Estimates, from a fitted model

Columns: ML-estimated bulk modulus [GPa]; ML-estimated mean atomic volume [Å³ per atom]; ML-estimated melting point [K]; ML-estimated Debye temperature Θ_D [K]
ZnGe0.92Si0.08P2 is 81 19.9 1300 431
Ir0.6Pt0.4S2 is 77 17.5 1500 279
Bi3Cr2FeO12 is 72 13.9 1100 287
BaCoN is 74 19.9 1400 271
Cr6Na2O26V9 is 196 9.9 1900 625
F0.8P0.2S2 is 11.7 22 400 198
Sn0.99In0.01 is 51 28 490 196
Ta0.38W0.62B is 332 10.6 3000 536